{"compound": "In2AgSnGeSbTe7", "space_group": "P1", "method": "ML-r2SCAN+rVV10", "hole effective mass [m_e]": 0.49}
{"compound": "LiHg2InTe4", "space_group": "I-42m", "method": "ML-HSE06 with spin–orbit coupling", "hole effective mass [m_e]": 0.49}
{"compound": "triclinic RbLi2ScCl6", "space_group": "P1, #1", "method": "ML-r2SCAN+rVV10", "hole effective mass [m_e]": 6.2}
{"compound": "HfSnO4", "space_group": "P1", "method": "ML-r2SCAN+rVV10", "hole effective mass [m_e]": 3.9}
{"compound": "Na3CuTa4O12", "space_group": "C2/c", "method": "ML-DFT (r2SCAN)", "hole effective mass [m_e]": 6.0}
{"compound": "monoclinic K4ZnO3", "space_group": "Cc, #9", "method": "ML-DFT (r2SCAN)", "hole effective mass [m_e]": 16.5}
{"compound": "Ca4SrSn5O15", "space_group": "P4/mmm", "method": "ML-HSE06 with spin-orbit coupling where it matters, averaged at 300 K, over all directions", "avg. m_h* at the HSE06 level [m_e]": 2.11}
{"compound": "orthorhombic Cs2RbZn3F9", "space_group": "Pmm2, #25", "method": "ML-r2SCAN+U", "hole effective mass [m_e]": 2.58}
{"compound": "orthorhombic MnWO3F2", "space_group": "Cmcm, #63", "method": "ML-r2SCAN+U", "hole effective mass [m_e]": 7.1}
{"compound": "orthorhombic Pb5(BO3)3(CN)", "space_group": "C2221, #20", "method": "ML-DFT (r2SCAN)", "hole effective mass [m_e]": 3.3}
{"compound": "K6TlF12", "space_group": "R-3", "method": "ML-DFT (r2SCAN)", "hole effective mass [m_e]": 26.0}
{"compound": "trigonal RbNaPbCl6", "space_group": "P312, #149", "method": "ML-r2SCAN+rVV10", "hole effective mass [m_e]": 15.4}
{"compound": "monoclinic HEuW2O8", "space_group": "C2/c, #15", "method": "ML-DFT (r2SCAN)", "hole effective mass [m_e]": 7.1}
{"compound": "orthorhombic Na2MgGeO4", "space_group": "Pmn21, #31", "method": "an ML model of a calculation of effective masses (r2SCAN on HSE06's structure, without spin-orbit coupling)", "average hole effective mass [m_e]": 7.0}
{"compound": "monoclinic Na5CaTaP4", "space_group": "Cc, #9", "method": "ML-DFT (r2SCAN)", "hole effective mass [m_e]": 2.86}
{"compound": "monoclinic Cs6HBr2Cl3", "space_group": "C2/m, #12", "method": "ML-r2SCAN+rVV10", "hole effective mass [m_e]": 19.0}